Within ML-r2SCAN, amorphous SiO2/HfO2 with a mixed-oxide dipole layer (50% Mg, 50% Tm, 3.6×10¹⁴ cations/cm²) (remark: a learned potential made the glass; this method failed a lab check; the HfO2 is largely crystalline) is found to have a threshold shift of -0.286 V.
YAuNi4 (space group F-43m) was studied in ML-r2SCAN, where its bulk modulus equals 159 GPa.
Within ML-r2SCAN, NiBaO2(111) (space group Pmc21) is found to have a surface energy of 0.79 J/m2.
Within ML-r2SCAN, NbPb on amorphous Al2O3 (remark: a learned potential made the glass) is found to have a unrelaxed work of separation of 0.27 J/m².
A neutral vacancy on the Cu sublattice in CaCu2SiS4 (space group Pmn21) (Cu-rich) was studied in ML-r2SCAN, where its formation energy equals 0.45 eV.
The (110) surface of BaNaSF (space group P4/nmm) was studied in ML-r2SCAN+rVV10, where its surface energy equals 0.61 J/m2.
NaNi2CoO4 (space group P2/m) (at 300 K) was studied in ML-r2SCAN+U, where its isotopically pure lattice thermal conductivity equals 26.2 W/(m K).
Within ML-r2SCAN+rVV10, the (210) surface of Sr2TiTe4 (space group Pnma) (from the bulk band edges) is found to have an ionization potential of 5.26 eV.
RhYTeO6 (space group P-31c) was studied in ML-HSE06, where its electronic permittivity equals 4.20.
Within ML-HSE06, the (01-15) surface of K3Au3Sb2 (space group R-3m) (from the bulk band edges) is found to have an ionization potential of 3.63 eV.
Within ML-r2SCAN, a dilute Cu solute in Nb (space group P6/mmm) is found to have a heat of solution from its element of 0.41 eV.
Within ML-r2SCAN+rVV10, Pb6CO8 (space group F-43m) is found to have a bulk modulus of 42.5 GPa.
Within ML-r2SCAN+rVV10 with HSE06 band edges, a film of Nb (110) [Im-3m] on SrCaSn (100) [Pnma], coincidence cell 3 (remark: this method failed a lab check) is found to have an electron barrier of 0.09 eV.
Within ML-r2SCAN+rVV10 with HSE06 band edges, Sb replacing Ga in AlGaAg2Se4 (space group I-4) (remark: further charges may be stable) is found to have a transition level above valence band (0/-1) of 1.78 eV.
CdLi2GeS4 (space group I-4) was studied in ML-r2SCAN and r2SCAN+rVV10, where its static dielectric constant equals 7.5.
a Mo (110) coating on LaInO3 (001) was studied in ML-r2SCAN+rVV10 with HSE06 band edges, where its electron barrier equals 0.83 eV.
Ca6LaRhB6O18(10-11) (space group R-3) (from the bulk band edges) was studied in ML-r2SCAN, where its ionization potential equals 5.43 eV.
Pb3Lu5Ge(010) (space group C2/m) was studied in ML-r2SCAN, where its work function equals 4.33 eV.
amorphous As44Sb31Se18S7 was studied in ML-r2SCAN with HSE06's shift (remark: a learned potential made the glass; this method failed a lab check), where its predicted Tauc gap equals 0.64 eV.
Within ML-PBEsol, Sc2Ge(114) (space group I4/mmm) is found to have a work function of 3.51 eV.
Within ML-HSE06, IrZnCaO5 (space group C2/c) is found to have an electronic permittivity of 6.89.
the In0.4375Al0.5625As0.375P0.625/GaAs heterojunction, strained to In0.375Ga0.625As (001) was studied in ML-HSE06 + spin-orbit coupling (remark: this method failed a lab check), where its hole barrier from the first layer into the second equals -0.62 eV.
Al replacing Ge in GeTe (space group R3m) was studied in ML-DD-RSH-CAM (remark: further charges may be stable), where its transition level above valence band (0/-1) equals 0.26 eV.
ZnCa2P2 (space group Pnma) was studied in ML-r2SCAN+rVV10, where its mean lattice thermal conductivity with one isotope of each element at 300 K by the Boltzmann equation in r2SCAN equals 2.67 W/(m K).